ML-r²SCAN predicts that a neutral Te monovacancy (V<sub>Te</sub>) in trigonal CSTe<sub>3</sub> in P-31m, no. 162 (Te-rich chemical potentials) has a formation energy of 0.6 eV.
ML-r²SCAN gives a neutral Ir monovacancy (V<sub>Ir</sub>) in rhombohedral Ho<sub>2</sub>Tm<sub>2</sub>Ir<sub>3</sub> in R-3m, no. 166 (Ir-rich chemical potentials) a formation energy of 2.1 eV.
ML-r²SCAN gives a neutral B vacancy in MnFe2CoB4 in Pm (B-rich) a formation energy of 0.6 eV.
ML-r²SCAN gives a neutral S vacancy in SrZnAl2S5 in I4/mcm (S-rich) a formation energy of 3.2 eV.